Estimated by a model fitted to DFT

ML-estimated r2SCAN+rVV10 gives a Ta(111) (Im-3m)/Na2S(111) (Fm-3m) junction (remark: this method failed a lab check: work of separation) a work of separation of 1.73 J/m².

ML-estimated r2SCAN+rVV10 predicts that a V3B2(201) (P4/mbm)/LaMg(110) (Pm-3m) junction has a work of separation of 3.03 J/m².